Within ML-r2SCAN, Na$_{2}$MgInF$_{7}$ [Pnma, no. 62] is found to have a modulus of rigidity of 34.0 GPa.

Within ML-r²SCAN+rVV10, ReRbBrSr$_{5}$ [P2$_{1}$/m, no. 11] is found to have a modulus of rigidity of 6.4 GPa.

Within ML-r2SCAN, Ba$_{3}$SnS$_{5}$ [P4/mmm, no. 123] is found to have a modulus of rigidity of 21.1 GPa.

Within ML-r2SCAN, LaY$_{2}$Pd$_{2}$ [P$\bar{6}$m2, no. 187] is found to have a modulus of rigidity of 13.7 GPa.

Sr4Mo2PtRh [R-3m] was studied in ML-r2SCAN, where its modulus of rigidity equals 19.0 GPa.

LaCoAl3Si [Pmma] was studied in ML-r2SCAN, where its modulus of rigidity equals 67 GPa.

Ca$_{3}$Ta$_{2}$Nb$_{2}$As$_{8}$Pd$_{4}$ [I4/mmm, no. 139] was studied in ML-r2SCAN, where its modulus of rigidity equals 37.7 GPa.

Within ML-r2SCAN, CuRuO3 [Cmmm] is found to have a modulus of rigidity of 62 GPa.

Ca$_{12}$CdS$_{13}$ [I4/m, no. 87] was studied in ML-r2SCAN, where its modulus of rigidity equals 41.3 GPa.

Sr3ZnGe2O8 [P-3m1] was studied in ML-r2SCAN, where its modulus of rigidity equals 45.7 GPa.

AuCo2MnN [P4/mmm] was studied in ML-PBEsol, where its modulus of rigidity equals 98 GPa.

Er$_{2}$NpZnPt$_{3}$O$_{12}$ [I4$_{1}$22, no. 98] was studied in ML-r²SCAN+U+rVV10, where its modulus of rigidity equals 68 GPa.

Within ML-r2SCAN, Sc3HfIr8Ti4 [Pm-3m] is found to have a modulus of rigidity of 60 GPa.

LiCo$_{2}$O$_{4}$ [I4$_{1}$/amd, no. 141] was studied in ML-r²SCAN+U, where its modulus of rigidity equals 70 GPa.

TiZr2Ga3 [Cmcm] was studied in ML-r²SCAN+D4, where its modulus of rigidity equals 79 GPa.

Ga$_{2}$ZrO$_{3}$ [P$\bar{3}$1m, no. 162] was studied in ML-r²SCAN+rVV10, where its modulus of rigidity equals 30.1 GPa.

Within ML-r2SCAN, Hf$_{2}$MnAg [P4/mmm, no. 123] is found to have a modulus of rigidity of 49 GPa.

PdIr2P6 [P21/c] was studied in ML-r²SCAN+rVV10, where its modulus of rigidity equals 125 GPa.

La$_{4}$NiPd$_{2}$Zn [R$\bar{3}$m, no. 166] was studied in ML-r2SCAN, where its modulus of rigidity equals 16.6 GPa.

Within ML-r2SCAN, Y$_{4}$Mn$_{5}$InGe$_{4}$Pd$_{13}$ [C2/m, no. 12] is found to have a modulus of rigidity of 42.6 GPa.

Al$_{5}$Cu$_{3}$ [P4/mmm, no. 123] was studied in ML-r2SCAN, where its modulus of rigidity equals 47.4 GPa.

LiSr$_{3}$Tl [Cmcm, no. 63] was studied in ML-r²SCAN+rVV10, where its modulus of rigidity equals 12.3 GPa.

Within ML-r2SCAN, Sr5Ge6Os2Rh6 [I4/mmm] is found to have a modulus of rigidity of 42.4 GPa.

Within ML-r²SCAN+rVV10, AlZn$_{2}$Sb [R3m, no. 160] is found to have a modulus of rigidity of 25.0 GPa.